Surrogate-model predictions

crystal  symmetry  functional  conduction-band effective mass [m_0]
InNb4Te6Se2  Imm2  ML-r2SCAN+rVV10  1.61
Na6MgTe4  P42/nmc  ML-r2SCAN+rVV10  0.243